Surrogate-model predictions

| Crystal | Case | Theory | Remark | Donor level (+/0) above Ev [eV] |
|---|---|---|---|---|
| m-hafnium oxide | Mnᵢ-Be_Hf associate | surrogate HSE | shallow levels aren't counted | 2.78 |